Machine-learning estimates, not calculations

We ran surrogate r²SCAN+rVV10 on Nb2B3(111) on top of K2O(111) (remark: this method failed a lab check: work of separation) and found that its work of separation is 1.36 J/m².
We ran surrogate r²SCAN+rVV10 on Ir3Ge7(100) on top of LaRh(010) and found that its work of separation is 2.31 J/m².